# Predictions of a model fitted to DFT for possibly hypothetical materials (not simulated directly)

compound; space group; case; method; remark; ionization energy [eV]
CaCuNbS₄; I-4, tetragonal; (211) slab; ML-r2SCAN meta-GGA; -; 5.78
Ga₄Ge₂SSb₆Te₇; C2/c, monoclinic; (130) slab; ML-r2SCAN meta-GGA; -; 4.92
BaS₃Ti; Cmce, orthorhombic; (001) slab; ML-r2SCAN meta-GGA; -; 5.37
BaO₄SiSr; P-3m1, trigonal; (01-12) slab; ML-r2SCAN meta-GGA; -; 4.91
ZnHf(BO3)2; R-3; (01-12) surface; ML-r²SCAN+U; -; 8.09
Sr(NH2)2; P21/c; (010) surface; ML-r2SCAN meta-GGA; -; 4.16
Hf₁₁N₁₆Ti; Pc, monoclinic; (011) slab; ML-r2SCAN meta-GGA; -; 5.19
Ba₃INaO₆Te; P2₁/m, monoclinic; (001) slab; ML-r2SCAN meta-GGA; -; 4.63
Rb2Cu2SeS; Amm2; (011) surface; ML-r2SCAN meta-GGA; -; 3.43
KLiZrSe3; P21/m; (001) surface; ML-r²SCAN+rVV10; -; 4.71
Cu2ThMoO4(PO4)2; Cc; (001) surface; ML-r2SCAN meta-GGA; -; 7.32
AsO₂Tl; C2, monoclinic; (001) slab; ML-r2SCAN meta-GGA; -; 5.19
As₂SeTe₂; P2₁/c, monoclinic; (10-2) slab; ML-r2SCAN meta-GGA; -; 5.14
CoF₄OSc; P2₁/c, monoclinic; (100) slab; ML-r2SCAN meta-GGA; -; 8.10
SrLa4Si3O13; P-1; (010) surface; ML-r2SCAN meta-GGA; -; 5.78
AgO₈Re₂Tl; C2/m, monoclinic; (001) slab; ML-r2SCAN meta-GGA; -; 6.49
N₇P₄Rb; Pnma, orthorhombic; (001) slab; ML-r2SCAN meta-GGA; -; 5.13
C₂GdO₄Rb; Pmc2₁, orthorhombic; (110) slab; ML-r²SCAN+rVV10; -; 4.79
As₂AuCs₄Cu; C2/m, monoclinic; (131) slab; ML-r²SCAN+rVV10; -; 1.95
AsLiO₄Re; Pnma, orthorhombic; (101) slab; ML-r²SCAN+U; -; 4.50
AgCu2PS4; Pmn21; (120) surface; ML-r2SCAN meta-GGA; -; 5.20
KSScSe; R3m, rhombohedral; (0001) slab; ML-r²SCAN+rVV10; -; 1.51
BaMgSiO4; Pnma; (100) surface; ML-r2SCAN meta-GGA; -; 4.25
C₁₈H₁₆Ge; C2/c, monoclinic; (130) slab; ML-r²SCAN+rVV10; -; 5.42
Ho2SrGeO6; P21/c; (111) surface; ML-r2SCAN meta-GGA; 4f levels left out; 5.81
In₂O₅Sn; I4₁/amd, tetragonal; (112) slab; ML-r2SCAN meta-GGA; -; 7.03
O₄PoSi; I4₁/amd, tetragonal; (100) slab; ML-r2SCAN meta-GGA; -; 7.45
CaCs₂Se₅Ti; P2₁, monoclinic; (001) slab; ML-r²SCAN+rVV10; -; 3.15
AgAlCuF₆; P-31c, trigonal; (10-12) slab; ML-r2SCAN meta-GGA; -; 6.75
CaS₄Tl₂; R-3m, rhombohedral; (01-18) slab; ML-r²SCAN+rVV10; -; 5.71
Al₃GaN₄; Cm, monoclinic; (010) slab; ML-r²SCAN+rVV10; -; 5.88
Ge₂Ra₂Se₅; Pnma, orthorhombic; (011) slab; ML-r²SCAN+rVV10; -; 4.51